Surrogate-model predictions

1. Sc₂O₂S(0001) [P6₃/mmc]/Nd₂O₂S(0001) [P3̄m1]: ML-predicted r²SCAN+rVV10 separation work 0.85 J/m²
2. LiRhO₂(101̄4) [R3̄m]/MgF₂(100) [P4₂/mnm]: ML-predicted r²SCAN+rVV10 separation work 0.92 J/m²
3. V₃S(100) [I4̄2m]/Al(110) [Fm3̄m]: ML-predicted r²SCAN+rVV10 separation work 3 J/m²
4. Fm-3m Yb(111) on I4/mcm Nb5Si3(110): ML-predicted r²SCAN+rVV10 separation work 2.42 J/m²
5. YNi₂(100) [Fd3̄m]/ZrAl₃(001) [I4/mmm]: ML-predicted r²SCAN+rVV10 separation work 3.36 J/m²
6. VN(100) [Fm3̄m]/ThTe(111) [Pm3̄m]: ML-predicted r²SCAN+rVV10 separation work 1.94 J/m²
7. Zn(0001) [P6₃/mmc]/NaH(100) [Fm3̄m]: ML-predicted r²SCAN+rVV10 (remark: this method failed a lab check: work of separation) separation work 0.53 J/m²
8. Nb₃Au(100) [Pm3̄n]/TiAlN₂(001) [P4/mmm] [rock salt (100)]: ML-predicted r²SCAN+rVV10 separation work 2.96 J/m²